Estimated by a model fitted to DFT

crystal & symmetry & system & theory & result \\
\hline
3C-silicon carbide & F4̄3m & Be_Si–Pt_C pair & estimated hybrid DFT (HSE06) & association energy (neutral defects, positive means attraction) 4.46 eV \\
polar orthorhombic hafnium oxide & Pca2₁ & La_Hf–P_O pair & ML-estimated hybrid DFT (HSE06) & association energy (La_Hf⁻¹ + P_O⁺⁷ ⇌ (La_Hf-P_O)⁺⁶, positive means attraction) 1.79 eV \\